Values estimated by a neural network for possibly hypothetical materials (not simulated directly):

compound	space group	system	theory	remark	result
O₃PRb₃Se	R3c, no. 161	-	ML-r2SCAN meta-GGA	-	E_form -2.03 eV/atom
C₁₃H₁₂Cl₂N₄OS	P-1, no. 2	-	ML-r²SCAN+rVV10	-	effective mass of a hole (m*_h) 10.2 m_0
Fm-3m Ar(111) on P63mc ZnS(0001)B [4H polytype], fit 2	-	-	ML-r²SCAN+rVV10 with HSE06 band edges	-	hole barrier from Ar into ZnS -4.38 eV
monolayer WSSe (S side down) on In(101)	-	-	ML-r²SCAN+rVV10 with HSE06 band edges	this method failed a lab check	E_c − E_F at the interface 0.25 eV
Al₅Rh₆Zn	Immm, no. 71	-	ML-r2SCAN meta-GGA	-	shear modulus G 119 GPa
Cd(0001) bonded to CaZrO₃(001)	-	-	ML-r²SCAN+rVV10 with HSE06 band edges	-	E_c − E_F at the interface 1.79 eV
Cl₂F₂Ge	C2/c, no. 15	-	ML-r²SCAN+rVV10	-	electron band mass 0.78 m_0
In₂PoSe₄	I4/m, no. 87	-	ML-r²SCAN+rVV10	-	electron band mass 0.28 m_0
Ca₃O₁₃V₄(100) surface	C2/c, no. 15	from the bulk band edges	ML-HSE06 hybrid DFT	-	E_vac − E_VBM 8.19 eV
Al₃Ca₂Si₅	Pm, no. 6	Ca and Al on each other's sites, charge: 0	ML-r2SCAN meta-GGA	-	energy cost of swapping two nearby atoms 1.73 eV
ordered Ba₂As₀.₅P₀.₅	P4/mmm, no. 123	-	ML-r²SCAN+rVV10	-	plasma frequency 2.24 eV
MoO₃(100) on AlAs(111)A	-	-	ML-r²SCAN+rVV10	this method failed a lab check	work of separation 1.39 J m⁻²
Cu	Fm-3m	dilute P solute	ML-r2SCAN meta-GGA	-	solution energy referenced to the solute's elemental chemical potential 0.19 eV
Cs₃H₉Pb₂	P-3m1, no. 164	-	ML-HSE06 hybrid DFT	-	predicted VBM–CBM gap 2.04 eV
NbMoCo	Fddd	-	ML-r2SCAN meta-GGA	-	shear modulus G 85 GPa
YBr₂Se homobilayer	-	-	ML-r²SCAN+rVV10	this method failed a lab check	work of separation 0.214 J m⁻²
LiSi₂Y₂	P4/mbm, no. 127	-	ML-GGA-PBEsol	-	bulk modulus B_0 72 GPa
FeNi₂Si₂(103) surface	I4/mmm, no. 139	-	ML-r2SCAN meta-GGA	-	E_vac − E_F 4.79 eV
Ga₄N₃P	P-43m, no. 215	neutral Ga vacancy, Ga-rich regime	ML-r2SCAN meta-GGA	-	formation energy E_f 5.65 eV
Fe₂Hf₆O₃V	Pm, no. 6	-	ML-r2SCAN meta-GGA	-	E_form -1.41 eV/atom
Zr2ZnPdF14	Pmm2	-	ML-r2SCAN meta-GGA	-	static relative permittivity 7.8
Ag(111) on NaTaO3(001) (orthorhombic perovskite structure)	-	-	ML-r²SCAN+rVV10	this method failed a lab check	work of separation 0.59 J m⁻²
AuGeLa	P6₃mc, no. 186	-	ML-r2SCAN meta-GGA	-	bulk resistivity at room temperature 99 μΩ·cm
LaMoZn	C2/m, no. 12	-	ML-r2SCAN meta-GGA	-	bulk modulus B_0 72 GPa
Al₀.₈Ta₀.₂O₁.₄₆P₀.₁₆–4H-SiC interface	-	-	ML-r²SCAN with hybrid band edges	a learned potential made the glass; this method failed a lab check	conduction-band offset ΔE_c (Al₀.₈Ta₀.₂O₁.₄₆P₀.₁₆ relative to 4H-SiC) 1.14 eV
Co₆GeZn₅(021) surface	Cmmm, no. 65	-	ML-r2SCAN meta-GGA	-	E_vac − E_F 4.35 eV
Hf(0001)/1L MoSi₂N₄ junction	-	-	ML-r²SCAN+rVV10	-	unrelaxed interfacial cleavage energy 0.38 J m⁻²
OZr₃	C2/m, no. 12	-	ML-GGA-PBEsol	-	shear modulus G 70 GPa
α-Ga₂O₃(0001) with a Ti₃Au overlayer	-	-	ML-r²SCAN with HSE06 band edges	this method failed a lab check	E_c − E_F at the interface -0.09 eV
AgAuPt₂	C2/m, no. 12	-	ML-r²SCAN+rVV10	-	bulk modulus B_0 199 GPa
BaMg₂S₃	Cmcm, no. 63	-	ML-r²SCAN and r²SCAN+rVV10	-	static relative permittivity 13.5
MnP₃₂Sn₃₁	P-43m, no. 215	-	ML-r²SCAN+rVV10	-	predicted VBM–CBM gap 0.24 eV